Crystal & Space group & Method & Predicted band gap E$_g$ [eV] \\
\hline
ordered Mg$_{0.5}$Zn$_{0.5}$Te$_{0.75}$S$_{0.25}$ & C2 & ML-r2SCAN+rVV10 & 2.34 \\
TiCu$_2$O$_4$ & C2/m & ML-r2SCAN+U & 1.38 \\